Machine-learning estimates, not calculations

Q: What does estimated r2SCAN+rVV10 give for TaRu(101) on Ti2O(0001)?
A: The work of separation is 4.83 J/m^2.

Q: What does estimated r2SCAN+rVV10 give for Ca(111) on Na2O(110) (antifluorite structure) (remark: this method failed a lab check: a work of adhesion's change between two substrates)?
A: The work of separation is 1.05 J/m^2.

Q: What does estimated r2SCAN+rVV10 give for ZnO(10-10) on SrSe(100)?
A: The work of separation is 0.9 J/m^2.

Q: What does estimated r2SCAN+rVV10 give for Zr5Al3C(10-10) on AlInP2(112) [zincblende (110)] (remark: this method failed a lab check: work of separation)?
A: The work of separation is 2.14 J/m^2.

Q: What does estimated r2SCAN+rVV10 give for InGaSb2(001) [zincblende (100)] on Li3N(11-20)?
A: The work of separation is 1.49 J/m^2.

Q: What does estimated r2SCAN+rVV10 give for Ti2AlN(0001) on LiNbO2(0001) (remark: this method failed a lab check: work of separation)?
A: The work of separation is 1.12 J/m^2.

Task: estimate the estimated r2SCAN+rVV10 result for ScSi(001) on TiO2(112) [I4_1/amd] (remark: this method failed a lab check: work of separation).
Answer: work of separation 1.54 J/m^2

Q: What does estimated r2SCAN+rVV10 give for LaRh2(110) on Ti2N(110)?
A: The work of separation is 4.23 J/m^2.